compound & functional & remark & work of separation [J/m^2] \\
\hline
C2/c Cu6Sn5(100) on P63/mmc Mg(0001), fit 3 & ML-r2SCAN+rVV10 & this method failed a lab check & 1.63 \\